ML estimates for possibly hypothetical materials (not first-principles results)

compound  symmetry  functional  remark  result
ordered Cs0.75Li0.25Sn  Cmcm  ML-hybrid DFT (HSE06)  -  estimated E_g 1.2 eV
NIn2  C2/m  ML-r2SCAN+rVV10  -  estimated E_g 0.0 eV
ZrCu3Se4  Amm2  ML-DFT (r2SCAN)  -  G 20 GPa
amorphous Se49Si11Te40  -  ML-r2SCAN+rVV10  a learned potential made the glass  formation energy E_f -0.1 eV/atom